Machine-learning estimates, not calculations

Formula & Symmetry & System & Method & Remark & Result \\
\hline
wurtzite AlN & - & Sr in place of one Al atom next to substitutional Y on the Al sublattice & ML-predicted HSE06 & shallow levels aren't counted & +1/0 thermodynamic level (from VBM) 0.78 eV \\
CaF2 & Fm-3m & C on F's site next to Sc on Ca's site & estimated HSE06 & - & fixed-charge binding energy (q = +1) 0.9 eV \\
MgO & - & B substitutional on Mg complexed with a vanadium interstitial & estimated DFT-HSE06 & - & binding energy (positive if they attract) (B_Mg(+1) + vanadium_i(+2) → B_Mg–vanadium_i(+3)) 0.59 eV \\
GeO2 & P42/mnm & Lu on the Ge site paired with a Ge vacancy in the -5 charge state, rutile & ML-predicted r2SCAN & - & hopping barrier for long-range diffusion 2.7 eV \\
Hf0.5Zr0.5O2 in hafnia's polar orthorhombic form, with Hf and Zr in alternate (001) planes & - & nearest-neighbour pair of Ge on the Hf sublattice and the In_Hf substitutional defect & ML-HSE06 & shallow levels aren't counted & E(0/-1) − E_VBM 0.84 eV \\
beta-Ga2O3 & - & tin atom occupying a gallium site paired with a fluorine atom at an interstitial site & ML-predicted HSE06 & shallow levels aren't counted & ε(+1/0) above the valence band maximum 0.78 eV \\
hexagonal GaN & - & complex of Re in place of one Ga atom and a Si atom occupying a Ga site & ML-HSE06 & shallow levels aren't counted & ε(+3/+2) measured down from the conduction band edge 2.1 eV \\
2H-MoS2 & P63/mmc & Sc_Mo-H_i complex & ML-predicted HSE06 & shallow levels aren't counted & 0/-1 ionization level above the VBM 0.17 eV \\